Estimates, from a fitted model

<!-- Cs0.4K1.6TeCl6 ML-estimated band gap: 2.67 electron volts -->
<!-- KRb2Sc0.99Rh0.01F6 ML-estimated highest optical phonon frequency: 475 cm⁻¹ -->
<!-- the rubidium bismuth telluride RbBiTe2 ML-estimated coefficient of thermal conductivity: 0.73 W/mK -->
<!-- the calcium cerium hafnium nitride Ca2CeHfN4 ML-estimated index of refraction: 2.82 -->
<!-- Bi1 La1 O1 S1 Te1 ML-estimated Debye temperature: 200 K -->
<!-- B4 Fe3 O12 Y1 (R32) ML-estimated a-axis lattice constant: 10.07 Å -->
<!-- the cadmium nitride Cd3N2 ML-estimated thermal expansion coefficient α: 11.3 10⁻⁶ K⁻¹ -->
<!-- the rubidium cesium cobalt chloride Rb2CsCoCl6 ML-estimated band gap: 2.86 electron volts -->
<!-- the barium lanthanum boride Ba0.39La0.61B6 ML-estimated Knoop hardness: 22.2 GPa -->
<!-- YMg2Sb2 ML-estimated coefficient of thermal conductivity: 9 W/mK -->
<!-- Al0.9Fe0.1HO2 ML-estimated static relative permittivity: 10 -->
<!-- AsH5N2C2F6 ML-estimated coefficient of thermal conductivity: 0.8 W/mK -->